Machine-learning estimates, not calculations

| Compound | Functional | Remark | Work of separation [J/m²] |
|---|---|---|---|
| Pm-3m BaZrO3(100) on Fm-3m PbSe(100) | estimated r2SCAN+rVV10 | - | 1.11 |
| CoAl(110) on TiN(110) (rock salt structure) | estimated r2SCAN+rVV10 | this method has passed no lab check, and failed one on pairs that react | 3.09 |
| Mo₂GaC(0001) [P6₃/mmc] on ThN(111) [Fm3̄m] | estimated r2SCAN+rVV10 | - | 3.67 |
| PtGe(101) [Pnma] on Ni₅Ge₃(100) [C2] | estimated r2SCAN+rVV10 | - | 2.84 |
| PdGa(100) [P2₁3] on Ti₃AlC₂(0001) [P6₃/mmc] | estimated r2SCAN+rVV10 | - | 3.7 |
| Mo₃Ge(100) [Pm3̄n] on Bi₂MgO₆(100) [P4₂/mnm] | estimated r2SCAN+rVV10 | this method failed a lab check: work of separation | 5.14 |
| CaZrO₃(001) [Pnma] on SrHfO₃(001) [Pnma] | estimated r2SCAN+rVV10 | - | 3.11 |
| I41/amd Sn(110) on R-3m KErTe2(10-11) | estimated r2SCAN+rVV10 | this method failed a lab check: work of separation | 0.44 |
| P63/mmc PtSn(10-11) on Fm-3m Pt(100) | estimated r2SCAN+rVV10 | - | 3.5 |
| TbZn(110) [Pm3̄m] on CaBr₂(010) [Pnnm] | estimated r2SCAN+rVV10 | this method failed a lab check: work of separation | 0.65 |
| YbIn(110) [Pm3̄m] on ScTaO₄(010) [P2/c] | estimated r2SCAN+rVV10 | this method failed a lab check: work of separation | 1.63 |
| Pm-3m YPd3(111) on Fm-3m Al(100) | estimated r2SCAN+rVV10 | - | 3.11 |